| crystal | space group | method | L* (CIELAB colour) |
|---|---|---|---|
| Rb5Ga2Bi2O9 | Cmmm | ML-r2SCAN+rVV10 | 40.3 |
| orthorhombic DyMn₂Al₃Zn₆Pd₃ | Amm2, orthorhombic | ML-r2SCAN meta-GGA | 81.3 |
| La4GaTeSe2 | P2/m | ML-r2SCAN+rVV10 | 59.8 |
| MgAuTe4 | P2/c | ML-r2SCAN+rVV10 | 73.4 |
| hexagonal Sr₁₄Ca₂Ga₃Cu₂₁ | P6/mmm, hexagonal | ML-r2SCAN meta-GGA | 80.2 |
| orthorhombic MnSnP | Fmmm, orthorhombic | ML-r2SCAN meta-GGA | 80.2 |
| tetragonal LaAg₂Sn₂ | I4/mmm, tetragonal | ML-r2SCAN meta-GGA | 76.4 |
| tetragonal PbLa₂SnO | P4/mmm, tetragonal | ML-r2SCAN+rVV10 | 74.1 |
| orthorhombic CaAg₂Si₂ | Pmma, orthorhombic | ML-r2SCAN meta-GGA | 69.5 |
| orthorhombic TiZrC | Pnma, orthorhombic | ML-r2SCAN meta-GGA | 69.2 |
| hexagonal BaLaNi₄Si₂ | P-6m2, hexagonal | ML-r2SCAN meta-GGA | 76.3 |
| tetragonal Ni₃Al₂ | I4/mmm, tetragonal | ML-r2SCAN meta-GGA | 74.7 |
| hexagonal Sr₇V₇Zn₁₄Ge₇Ir | P-62m, hexagonal | ML-r2SCAN meta-GGA | 75.9 |
| La2Zn3Ga7IrAu13 | R3m | ML-r2SCAN meta-GGA | 83.4 |
| orthorhombic Ag₄Ga₃ | Immm, orthorhombic | ML-r2SCAN meta-GGA | 90.9 |
| tetragonal Y₈Ge₂BC | P4/mbm, tetragonal | ML-r2SCAN meta-GGA | 71.8 |
| Cr2Ni6Ir | C2/m | ML-r2SCAN meta-GGA | 85.2 |
| hexagonal Sc₄AlO₃ | P6₃/mmc, hexagonal | ML-r2SCAN meta-GGA | 80.2 |
| orthorhombic Zr₆TaIr₅ | Immm, orthorhombic | ML-r2SCAN meta-GGA | 81.5 |
| monoclinic NbCo₈Cu₂ | C2/m, monoclinic | ML-r2SCAN meta-GGA | 82.5 |
| orthorhombic Y₄PdCu₃ | Pmm2, orthorhombic | ML-r2SCAN meta-GGA | 79.7 |
| monoclinic Au₆GeSn₂ | C2/m, monoclinic | ML-r2SCAN meta-GGA | 88.0 |
| CaPt3Ga4 | P4/mmm | ML-r2SCAN meta-GGA | 85.5 |
| tetragonal CaNi₄BiAs₂ | P4/mmm, tetragonal | ML-r2SCAN meta-GGA | 74.1 |
| orthorhombic ScSeInGa | Pmmm, orthorhombic | ML-r2SCAN meta-GGA | 80.4 |
| rhombohedral V₃Ir₄In | R-3m, rhombohedral | ML-r2SCAN meta-GGA | 82.1 |
| orthorhombic La₂Ag₂Au | Amm2, orthorhombic | ML-r2SCAN meta-GGA | 78.7 |
| hexagonal Be₃TiN₃ | P6₃/mmc, hexagonal | ML-r2SCAN meta-GGA | 45.5 |
| Al2MoCoS3 | P-3m1 | ML-r2SCAN meta-GGA | 63.6 |
| rhombohedral La₄PdAgAu₂ | R-3m, rhombohedral | ML-r2SCAN meta-GGA | 78.7 |
| monoclinic Ba₂Ni₄Sn₃Si | C2, monoclinic | ML-r2SCAN meta-GGA | 73.6 |
| monoclinic CaLaTi₁₂ | P2/m, monoclinic | ML-r2SCAN meta-GGA | 80.3 |